Surrogate-model predictions for possibly hypothetical materials:

an ML model of a dielectric-dependent hybrid + spin-orbit coupling predicts that a LaInO3/K0.5Ag0.5NbO3 heterostructure, (001) orientation, at the in-plane lattice constant of Sr0.5Pb0.5HfO3 (remark: this method failed a lab check) has an electron barrier from the first layer into the second of -1.93 eV.